Estimates, from a fitted model

Columns: ML-estimated elastic constant C44 [GPa]; ML-estimated compression modulus [GPa]; ML-estimated linear thermal expansion coefficient [10⁻⁶/K]
NiAg 71 135 15.3
PbICl (lead chloride iodide) 12 24.9 27.2
SrMgSO 43 73 12.6
Ga3Nd 44 70 16.8
RbSbCl6 (rubidium hexachloroantimonate(V)) (R-3) 6.1 9.5 38.1
IrPb3 25 72 16.0
CsI0.92Br0.08 7.1 12.8 49.1
K2SBr6 9 16.4 38.7
Ca2.99Mg0.01Al0.07Fe1.93Si3O12 80 156 6.7
FeNi12 130 191 12.6
PbF1.98Cl0.02 20 61 27.7
Ge2B2O7 53 74 8.0
Sn2Pd2La 35 94 14.7
IrSeO4 (I4_1md) 50 84 11.6
Fe0.8Co0.2 120 162 10.1
Na2EuIn10S17 25 61 14.0
Ir2EuSm2 29 78 11.5
Mn0.6Ni0.4 100 104 14.2
NiMgCr 55 104 14.0
Co1.7In0.94Cu0.06 56 138 15.2
Zn0.1484Cd0.841Sb0.0222Se0.9884 16 53 4.6
Sm3KF10 35 78 17.5
F19Fe2K7Zn3 28 62 16.5
Sr0.99Mn0.01O2H2 13 32.7 14.4
Ta0.24W0.76 130 282 5.2
Pd3Ni 90 186 13.4
Ga0.8Al0.2Sb 42 57 6.3
FV2 (Fd-3m) 61 154 11.4
CdNa4Br6 9 18.2 36.9
IrCrSi 120 205 9.2
NiTl (Pm-3m) 42 94 15.7
Zn0.74Mn0.18Mg0.0792Ba0.0008Al1.99O4 140 208 6.4